Machine-learning estimates, not calculations

## P63/mcm Zr5Si3(10-10) on P31c Si3N4(10-10)
ML-estimated r2SCAN+rVV10 results
remark: this method failed a lab check: work of separation
work of separation: 3.82 J/m²

## P63/mmc cobalt(0001)/P3121 gallium arsenate (0001) interface
ML-estimated r2SCAN+rVV10 results
remark: this method failed a lab check: work of separation
work of separation: 1.63 J/m²

## P42/mnm iridium oxide (101)/Im-3m molybdenum(110) interface
ML-estimated r2SCAN+rVV10 results
work of separation: 4.96 J/m²

## spinel-structured zinc gallate (001)–titanium aluminide (101) interface
ML-estimated r2SCAN+rVV10 results
remark: this method failed a lab check: a work of adhesion's change between two substrates
work of separation: 1.72 J/m²

## I4/mmm Hf3Te2(001)/Fd-3m LiZn(111) interface
ML-estimated r2SCAN+rVV10 results
work of separation: 0.68 J/m²

## I41md niobium phosphide (001)/F-43m cadmium sulfide (110) interface
ML-estimated r2SCAN+rVV10 results
remark: this method failed a lab check: work of separation
work of separation: 2.26 J/m²

## Ccce AuSn4(001)/Pm-3m cesium lead fluoride (100) interface
ML-estimated r2SCAN+rVV10 results
remark: this method failed a lab check: work of separation
work of separation: 0.39 J/m²

## FeSi-structured rhodium silicide (001)–iron(110) interface
ML-estimated r2SCAN+rVV10 results
remark: this method has passed no lab check, and failed one on pairs that react
work of separation: 3.73 J/m²

## P63/mmc Hf3Al3C5(0001) on F-43m InAs(111)A
ML-estimated r2SCAN+rVV10 results
remark: this method failed a lab check: work of separation
work of separation: 1.78 J/m²

## Fm-3m titanium nitride (100)/I-42d copper aluminum ditelluride (001) interface
ML-estimated r2SCAN+rVV10 results
remark: this method failed a lab check: work of separation
work of separation: 0.58 J/m²

## R3m nickel(II) sulfide (02-21)/Pnma lanthanum indate (001) interface
ML-estimated r2SCAN+rVV10 results
remark: this method failed a lab check: work of separation
work of separation: 1.19 J/m²

## Cmcm scandium monogermanide (010)/P4/mmm CuAu(110) interface
ML-estimated r2SCAN+rVV10 results
work of separation: 2.36 J/m²

## I4/m Hf5Te4(100)/Pm-3n Nb3Te(110) interface
ML-estimated r2SCAN+rVV10 results
work of separation: 2.6 J/m²

## Pnma Pt3Ge2(100)/Pm-3m YAg(100) interface
ML-estimated r2SCAN+rVV10 results
work of separation: 5 J/m²

## fluorite-structured cobalt disilicide (110)–calcium(001) interface
ML-estimated r2SCAN+rVV10 results
remark: this method has passed no lab check, and failed one on pairs that react
work of separation: 2.31 J/m²

## Pm-3m TmAu(100)/Fddd titanium disilicide (001) interface
ML-estimated r2SCAN+rVV10 results
work of separation: 2.91 J/m²

## P-3m1 discandium carbide (0001)/Cmcm nickel monoboride (010) interface
ML-estimated r2SCAN+rVV10 results
work of separation: 3.66 J/m²

## Pm-3m MgAg(110)/Pnma dicobalt silicide (100) interface
ML-estimated r2SCAN+rVV10 results
work of separation: 2.7 J/m²

## Cmcm hafnium pentatelluride (010)/P-3m1 tin diselenide (0001) interface
ML-estimated r2SCAN+rVV10 results
remark: this method failed a lab check: work of separation
work of separation: 0.22 J/m²

## I4/mmm indium(110)/R-3m SrZrN2(10-14) interface
ML-estimated r2SCAN+rVV10 results
remark: this method failed a lab check: work of separation
work of separation: 0.88 J/m²

## Im-3m molybdenum(110)/Pnma germanium selenide (001) interface
ML-estimated r2SCAN+rVV10 results
remark: this method failed a lab check: work of separation
work of separation: 2.61 J/m²

## Fm-3m HfC(100) on R-3m PdCoO2(0001)
ML-estimated r2SCAN+rVV10 results
work of separation: 3.88 J/m²

## Fd-3m HfMo2(111)/P-3m1 MgBe2N2(0001) interface
ML-estimated r2SCAN+rVV10 results
remark: this method failed a lab check: work of separation
work of separation: 2.56 J/m²

## Fd-3m PrMg2(100)/C2/m tantalum diarsenide (10-1) interface
ML-estimated r2SCAN+rVV10 results
work of separation: 2.37 J/m²

## P63/mmc titanium monoselenide (10-10)/Pm-3m lanthanum aluminate (100) interface
ML-estimated r2SCAN+rVV10 results
remark: this method failed a lab check: work of separation
work of separation: 1.37 J/m²

## I4/mcm Nb5Ge3(211) on R-3m CaCN2(01-12)
ML-estimated r2SCAN+rVV10 results
remark: this method failed a lab check: work of separation
work of separation: 0.89 J/m²

## I4/mcm Hf2Si(101) on Pcca BiGaO3(100)
ML-estimated r2SCAN+rVV10 results
remark: this method failed a lab check: work of separation
work of separation: 3.02 J/m²

## Pm-3m FeNi3(111)/R3m molybdenum disulfide (0001) interface
ML-estimated r2SCAN+rVV10 results
remark: this method failed a lab check: work of separation
work of separation: 1.45 J/m²

## Pnma hafnium monosilicide (110)/Pm-3m Ti3AlC(100) interface
ML-estimated r2SCAN+rVV10 results
work of separation: 3.12 J/m²

## Pnma Sr2Sn(001)/Pmc21 InGaN2(010) [wurtzite (10-10)] interface
ML-estimated r2SCAN+rVV10 results
work of separation: 1.79 J/m²

## Fm-3m Fe3Al(111) on P63mc PbI2(0001)
ML-estimated r2SCAN+rVV10 results
remark: this method failed a lab check: work of separation
work of separation: 0.88 J/m²

## Fm-3m CoSi2(110) on C2221 Y3TaO7(100)
ML-estimated r2SCAN+rVV10 results
remark: this method failed a lab check: work of separation
work of separation: 1.21 J/m²